Surrogate-model predictions

surrogate r²SCAN+rVV10 predicts that TiO2-terminated SrTiO3 (001) with a Sr (111) overlayer (remark: this method failed a lab check: a work of adhesion's change between two substrates) has a work of separation of 2.09 J/m².

surrogate r²SCAN+rVV10 predicts that Pbcn W2C(101) on Pmn21 Cu3AsS4(010) (remark: this method failed a lab check: work of separation) has a work of separation of 3.35 J/m².

surrogate r²SCAN+rVV10 gives Pm-3m KMgH3(110) on Pnma Sb2Se3(100) a work of separation of 0.39 J/m².

surrogate r²SCAN+rVV10 gives fcc Pt (110) on rhombohedral Ge4As2Te7 (0001) (remark: this method failed a lab check: work of separation) a work of separation of 2.17 J/m².

surrogate r²SCAN+rVV10 gives Pm-3m PrMg(100) on I41md NbAs(001) a work of separation of 2.88 J/m².

surrogate r²SCAN+rVV10 gives TaN-terminated Ta2N (10−11) with a La (001) overlayer (remark: this method has passed no lab check, and failed one on pairs that react) a work of separation of 2.51 J/m².

surrogate r²SCAN+rVV10 predicts that R-3m CuFeO2(01-12) on R-3m NaRhO2(10-14) has a work of separation of 2.36 J/m².

surrogate r²SCAN+rVV10 gives Fm-3m Rh(111) on Pnma BaI2(100) (remark: this method failed a lab check: work of separation) a work of separation of 0.9 J/m².

surrogate r²SCAN+rVV10 predicts that rhombohedral RbHoS2 (0001) on hexagonal Sc2O2S (0001) has a work of separation of 0.21 J/m².

surrogate r²SCAN+rVV10 predicts that hexagonal Ta2AlC (0001) on hexagonal ScB2 (10-11) has a work of separation of 4.26 J/m².

surrogate r²SCAN+rVV10 gives R32 Ni3Se2(10-11) on Pa-3 PdSb2(100) a work of separation of 0.87 J/m².

surrogate r²SCAN+rVV10 gives cubic YbHg (110) on cubic YSb (100) a work of separation of 1.25 J/m².

surrogate r²SCAN+rVV10 predicts that rock-salt KI (110) on cubic TiPtGe (110) has a work of separation of 0.77 J/m².

surrogate r²SCAN+rVV10 predicts that fcc Cu (100) on trigonal Ag2BaS2 (10-11) (remark: this method failed a lab check: work of separation) has a work of separation of 1.21 J/m².

surrogate r²SCAN+rVV10 predicts that F-43m SiC(111)A on P-3m1 SrMg2N2(0001) has a work of separation of 2.78 J/m².

surrogate r²SCAN+rVV10 gives tetragonal TiSb2 (101) on cubic LaMg (110) a work of separation of 2 J/m².